Surrogate-model predictions for materials that may not exist:

Crystal & Theory & Free energy of segregation to grain boundaries [eV] \\
\hline
Bi dissolved in Ni at 650 K & ML-r2SCAN meta-GGA & -1.15 \\
Sb in Cu at 450 K & ML-r2SCAN meta-GGA & -0.75 \\
Ru dissolved in Ti at 850 K & ML-r2SCAN meta-GGA & -0.53 \\
Mg dissolved in Al at 600 K & ML-r2SCAN meta-GGA & -0.32 \\
N dissolved in Ti at 650 K & ML-r2SCAN meta-GGA & -0.06 \\
Sc dissolved in W at 750 K & ML-r2SCAN meta-GGA & -0.70 \\
Y dissolved in Rh at 650 K & ML-r2SCAN meta-GGA & -1.19 \\
Cl in Au at 700 K & ML-r2SCAN meta-GGA & -0.52 \\
In dissolved in Ru at 900 K & ML-r2SCAN meta-GGA & -0.72 \\
K dissolved in Ag at 800 K & ML-r2SCAN meta-GGA & -0.79 \\
S dissolved in Ta at 800 K & ML-r2SCAN meta-GGA & -2.30 \\
Ga dissolved in Ag at 800 K & ML-r2SCAN meta-GGA & -0.19 \\
Ir dissolved in Ru at 800 K & ML-r2SCAN meta-GGA & -0.15 \\
Mg in Ag at 800 K & ML-r2SCAN meta-GGA & -0.13 \\
Ca dissolved in Cu at 650 K & ML-r2SCAN meta-GGA & -1.36 \\
Pb dissolved in Ru at 900 K & ML-r2SCAN meta-GGA & -0.99 \\
Ir in Pd at 750 K & ML-r2SCAN meta-GGA & -0.13 \\
Mn dissolved in Al at 450 K & ML-r2SCAN meta-GGA & -0.10 \\
Cu dissolved in Ti at 900 K & ML-r2SCAN meta-GGA & -0.41 \\
Pb dissolved in Ag at 900 K & ML-r2SCAN meta-GGA & -0.27 \\
Mn dissolved in Al at 400 K & ML-r2SCAN meta-GGA & -0.10 \\
Bi dissolved in Cu at 750 K & ML-r2SCAN meta-GGA & -1.02 \\
Sc dissolved in Mo at 600 K & ML-r2SCAN meta-GGA & -0.52 \\
I in Pt at 500 K & ML-r2SCAN meta-GGA & -1.06 \\